At the ML-r²SCAN+rVV10 with HSE06 band edges level, Pmmn Ag3Sn(001) on I41/amd YPO4(100) (remark: this method failed a lab check) shows a ΦBn of 3.42 eV.
According to ML-DFT (r2SCAN), the (101̄6) facet of In₂MnSb₃ (P6₃/mmc, hexagonal) has an E_surf of 0.45 J/m^2.
At the ML-DFT (r2SCAN) level, La₃YTlIn₃O₁₂ (Pnma, orthorhombic) shows a clamped-ion permittivity ε∞ computed with the r2SCAN functional of 4.68.
At the ML-r²SCAN+D3 level, a-As₄₅Se₂₅S₂₅Ga₅ (remark: a learned potential made the glass) shows a per-atom formation energy of -0.09 eV/atom.
According to ML-r²SCAN with hybrid band edges, amorphous Zr0.8Ta0.2O2.1 on AlGaAs2 (remark: a learned potential made the glass; this method failed a lab check) has a band offset CBM(Zr₀.₈Ta₀.₂O₂.₁) − CBM(AlGaAs₂) of 0.70 eV.
According to ML-DFT (r2SCAN), ZrCo₁₅Ga₄₀ (Pmm2, orthorhombic) has a predicted Eg of 0.00 eV.
At the ML-r²SCAN+rVV10 with HSE06 band edges level, Zr(0001) on CaWO4(001) (scheelite structure) shows a ΦBn of 1.03 eV.
At the ML-r²SCAN+rVV10 level, Ac₄Ag₄Sn₃Te₂Se₁₀ (Cmmm, orthorhombic) shows a shear modulus μ of 23.4 GPa.
According to ML-DFT (r2SCAN), a-HfO₂–La₂O₃–Bi₂O₃ (62.1 mol% HfO₂, 30.3 mol% La₂O₃, 7.6 mol% Bi₂O₃) (remark: a learned potential made the glass) has a static dielectric constant ε0 of 23.0.
At the ML-r²SCAN+rVV10 with HSE06 band edges level, C2/c Ta6S(001) on P2/c ScTaO4(110) (remark: this method failed a lab check) shows a ΦBn of 1.24 eV.
At the ML-DFT (r2SCAN) level, Ba₃ScN₃ (P6₃/m, hexagonal) shows a shear modulus μ of 18.0 GPa.
At the ML-hybrid DFT (HSE06) level, the (110) facet of Ra₃GaSi₄P₇ (F4̄3m, cubic) (from the bulk band edges) shows an ionization energy of 4.29 eV.
According to ML-DFT (r2SCAN), Bi₂TiO₅ (Cmc2₁, orthorhombic) (remark: without LO-TO splitting) has an ω_max(Γ) of 878 cm^-1.
According to ML-r²SCAN+rVV10, a-ZrO₂-Nb₂O₅-Al₂O₃ (molar ratio 94.7:3.7:1.6) (remark: a learned potential made the glass) has an energy of formation ΔEf of -3.59 eV/atom.
According to ML-r²SCAN with HSE06 band edges, N incorporated on the O sublattice (NO) in stillwellite-type LaSiBO₅ (P3₁, trigonal) (in the growth that favours it most) (remark: further charges may be stable) has a formation energy (EF = Eg/2) of 1.02 eV.
According to ML-r²SCAN+rVV10 with HSE06 band edges, Pb(111) on LiF(110) (rock salt structure) has a ΦBn of 5.95 eV.